HCaAs3O9 (P-1) by ML-r2SCAN => high-frequency dielectric constant ε∞ 2.96